Rough figures, taken from calculations and perturbed at random

{"compound": "α-quartz silica", "space_group": "P3_221", "system": "nitrogen substitutional on oxygen paired with a nitrogen substitutional on oxygen (NO–NO)", "method": "approximate HSE06 hybrid DFT", "binding energy (positive if they attract) (N_O(0) + N_O(+1) → N_O–N_O(+1)) [eV]": 1.91}
{"compound": "HfO2", "space_group": "Pca21", "system": "N on O's site next to a vacancy of O", "method": "approximate HSE06 hybrid DFT", "remark": "a level of N_O–v_O may be missing", "binding energy (positive if they attract) (N_O(+1) + v_O(+2) → N_O–v_O(+3)) [eV]": 0.29}
{"compound": "c-silicon", "system": "substitutional gallium paired with substitutional gold (GaSi–AuSi)", "method": "approximate HSE06 hybrid DFT", "binding energy (positive if they attract) (Au_Si(-1) + Ga_Si(-1) → Au_Si–Ga_Si(-2)) [eV]": 0.62}
{"compound": "cubic zinc selenide", "system": "indium substitutional on zinc paired with an aluminum substitutional on zinc (InZn–AlZn)", "method": "approximate HSE06 hybrid DFT", "binding energy (positive if they attract) (Fermi level at the conduction band's bottom) [eV]": -0.12}
{"compound": "4H-silicon carbide", "space_group": "P6_3mc", "system": "fluorine interstitial paired with a germanium substitutional on silicon (F(i)–Ge(Si))", "method": "approximate HSE06 hybrid DFT", "binding energy (positive if they attract) (Fermi level at the valence band's top) [eV]": -0.45}
{"compound": "rutile TiO2", "space_group": "P42/mnm", "system": "Ga on Ti's site next to Ga on Ti's site", "method": "approximate HSE06 hybrid DFT", "remark": "sensitive to the host's soft mode; Ga_Ti–Ga_Ti can rearrange into a lower defect", "binding energy (positive if they attract) (Ga_Ti(0) + Ga_Ti(0) → Ga_Ti–Ga_Ti(0)) [eV]": -0.05}
{"compound": "wurtzite GaN", "space_group": "P63mc", "system": "As on N's site next to C on N's site", "method": "approximate HSE06 hybrid DFT", "binding energy (positive if they attract) (Fermi level at mid-gap) [eV]": 0.04}
{"compound": "HZO", "space_group": "Pc", "system": "lanthanum substitutional on zirconium paired with a fluorine substitutional on oxygen (LaZr–FO), ordered alloy", "method": "approximate HSE06 hybrid DFT", "binding energy (positive if they attract) (Fermi level at mid-gap) [eV]": 0.49}
{"compound": "alpha-alumina", "system": "lanthanum substitutional on aluminum paired with a chlorine substitutional on oxygen (LaAl–ClO)", "method": "approximate HSE06 hybrid DFT", "binding energy (positive if they attract) (Cl_O(+1) + La_Al(+1) → Cl_O–La_Al(+2)) [eV]": 0.51}
{"compound": "MgO", "space_group": "Fm-3m", "system": "Sc on Mg's site next to a vacancy of O", "method": "approximate HSE06 hybrid DFT", "binding energy (positive if they attract) (Sc_Mg(0) + v_O(0) → Sc_Mg–v_O(0)) [eV]": 0.29}
{"compound": "bixbyite indium oxide", "space_group": "Ia-3", "system": "hydrogen interstitial paired with the oxygen vacancy (H(i)–V(O))", "method": "approximate HSE06 hybrid DFT", "remark": "the atom fills the vacancy", "binding energy (positive if they attract) (between neutral defects) [eV]": -0.09}
{"compound": "monoclinic gallium oxide", "system": "sulfur substitutional on oxygen paired with a carbon substitutional on oxygen (SO–CO)", "method": "approximate HSE06 hybrid DFT", "remark": "C_O–S_O(+4) may not be converged; the host may rearrange around C_O–S_O(+4)", "binding energy (positive if they attract) (C_O(+4) + S_O(0) → C_O–S_O(+4)) [eV]": -1.05}